Neural-network predictions (not simulated directly):

- C2H13B11KNO (C2/m): ML-G0W0 with spin-orbit coupling predicted electronic band gap 7.53 eV
- Ga5Te3AsP2 (Pmm2): ML-HSE06 with spin-orbit coupling predicted electronic band gap 0.89 eV